Surrogate-model predictions

When tetragonal Na₂HgO₂(001) on a chalcopyrite-type ZnSnSb₂(100) substrate is calculated with ML-r2SCAN+rVV10, the work of separation is 0.19 J m⁻².
We ran ML-r2SCAN+rVV10 on Fm-3m HoTe(100) on I41/a BaMoO4(001) (remark: this method failed a lab check: work of separation) and found that its work of separation is 0.77 J m⁻².
When a Sr(111)/MgWO₄(010) (wolframite type) stack is calculated with ML-r2SCAN+rVV10 (remark: this method failed a lab check: a work of adhesion's change between two substrates), the work of separation is 1.16 J m⁻².
When CdI2-type PdTe₂(0001) on a rhombohedral NaN₃(01-12) substrate is calculated with ML-r2SCAN+rVV10 (remark: this method failed a lab check: work of separation), the work of separation is 0.27 J m⁻².
When a Pb(001)/MgSiN₂(100) (β-NaFeO2 type) stack is calculated with ML-r2SCAN+rVV10 (remark: this method failed its lab check), the work of separation is 0.86 J m⁻².
When tetragonal TiAl(101) on a cubic CoSi(110) substrate is calculated with ML-r2SCAN+rVV10, the work of separation is 3.25 J m⁻².
When an Au(001)/TaSi₂(10−11) (C40 type) stack is calculated with ML-r2SCAN+rVV10 (remark: this method has passed no lab check, and failed one on pairs that react), the work of separation is 2.86 J m⁻².
When Ce(001) on TiSi2(111) (C54 structure) is calculated with ML-r2SCAN+rVV10 (remark: this method has passed no lab check, and failed one on pairs that react), the work of separation is 2.66 J m⁻².